Estimated by a model fitted to DFT

ML-estimated HSE gives Li on Si's site next to interstitial vanadium (V, which isn't a vacancy) in α-quartz SiO2 (P3221) (remark: shallow levels aren't counted) a transition level ε(0/−1) measured down from the CBM of 4 eV.
ML-predicted HSE06 predicts that As at a site normally held by N as a nearest neighbour of the As_Ga substitutional defect in wurtzite GaN (remark: shallow levels aren't counted) has a transition level below conduction band (+2/0) of 0.85 eV.
ML-HSE06 predicts that Si substituting for Zr paired with Mo occupying one Zr site at nearest-neighbour distance in monoclinic ZrO2 (remark: shallow levels aren't counted) has a 0/-1 transition level relative to the CBM (downward) of 0.71 eV.